Formula & Symmetry & Theory & C12 [GPa] \\
\hline
Sr2NiF6 & Pbca & ML-r2SCAN+U+rVV10 & 48 \\